Surrogate-model predictions for materials that may not exist (not first-principles results):

Calculations on ordered GeTe₀.₂₅Se₀.₇₅ (space group R3m, No. 160) with ML-HSE06 hybrid DFT yield an electronic dielectric constant of 26. Calculations on amorphous As24Ge26Sb15Te28Se7 with ML-r2SCAN+D3 (remark: a learned potential made the glass) yield a ΔE_form of 0.1 eV/atom. With ML-r2SCAN+U, we obtain for Fe₃Lu₂Si₃Se₁₂ (space group P4/nbm, No. 125) an effective mass (holes) of 7 mₑ. Calculations on a (1 3 2) slab of ZnGaAsS (space group Pmm2, No. 25) (from the bulk band edges) with ML-r2SCAN meta-GGA yield an ionization potential of 5.2 eV. Calculations on SmSc₃Ag₂PdSe (space group R-3m, No. 166) with ML-r2SCAN meta-GGA yield a ΔE_f of -0.8 eV/atom. Calculations on 1L-ZrS₂ in contact with RuAl(110) with ML-r2SCAN+rVV10 with HSE06 band edges (remark: this method failed a lab check) yield a Schottky barrier to the conduction band of 0.6 eV. With an ML model of the study of adsorption in HSE06 (starting from r2SCAN's structures), we obtain for the (2-1-14) surface of CaIrSiO6 (space group P-31c) a HSE06 adsorption energy of NH₃ of -1.4 eV. With ML-HSE06 on a learned potential's paths, we obtain for Vac_Ca migration in Ca₄Zr₃TiO₁₂ (space group Pna2₁, No. 33) (ion charge: 2, path: the easiest) a migration barrier E_m of 1.8 eV. Calculations on CsAu(110) (Pm-3m) on a BaMg₂P₂(10-11) (P-3m1) substrate with ML-r2SCAN+rVV10 (remark: this method failed a lab check) yield a work of separation W_sep of 0.6 J m⁻². Calculations on a (01-18) slab of Y₂TiNi₃ (space group R-3m, No. 166) with ML-r2SCAN meta-GGA yield a specific surface energy of 1.5 J m⁻². Calculations on La₄ZrSn₃ (space group P4₃32, No. 212) with ML-r2SCAN meta-GGA yield a rigidity modulus of 28 GPa. Calculations on P-6m2 MoP(10-11) on C2/c ZrMo2O8(001) with ML-r2SCAN+rVV10 with HSE06 band edges (remark: this method failed a lab check) yield a Schottky barrier to the conduction band of 0.6 eV. With an ML model of a learned potential, we obtain for amorphous Al45Si44Fe11 oxide a density of 2.6 g/cm³. Calculations on Be₆BC₂ (space group Immm, No. 71) with ML-r2SCAN meta-GGA yield a predicted VBM–CBM gap of 0.0 eV. With ML-DFT (PBEsol), we obtain for Pt2Ni4Cu (space group P-62m) a rigidity modulus of 81 GPa. With ML-r2SCAN meta-GGA, we obtain for a neutral N vacancy defect (Vac_N) in Hf₃N₂ (space group R-3m, No. 166) (N-rich regime) a formation energy E_f of 4.0 eV. With ML-r2SCAN meta-GGA, we obtain for Li on a Ga₂AsSb(110) substrate a specific interfacial energy of -2.8 J m⁻². With ML-r2SCAN meta-GGA, we obtain for a dilute Si solute in Ho (space group P63/mmc) a dissolution energy from the elemental solute of -1.0 eV. Calculations on a (10-11) slab of barium zirconate (space group R-3c, No. 167) with ML-r2SCAN+U yield an ionization potential of 5.1 eV. Calculations on WGa26As27 (space group C2) with ML-r2SCAN meta-GGA yield a free-carrier plasma frequency of 1.0 eV. With ML-HSE06 hybrid DFT, we obtain for the H interstitial (Hᵢ) in Cu₂HgGeSeS₃ (space group Cm, No. 8) (remark: further charges may be stable) a (0/+1) thermodynamic transition level above the valence band edge of 0.9 eV. With ML-r2SCAN+rVV10 with HSE06 band edges, we obtain for LiOH(001) (P4/nmm)/CaSb₂O₆(10-12) (P-31m) a hole barrier from LiOH into CaSb₂O₆ of 0.9 eV. Calculations on the (110) surface of BaTa2O6 (space group Immm) (from the bulk band edges) with ML-r2SCAN meta-GGA yield an ionization potential of 5.9 eV. Calculations on AgNiCoO4 (space group P2/c) with ML-r2SCAN meta-GGA yield a bulk modulus B_0 of 125 GPa.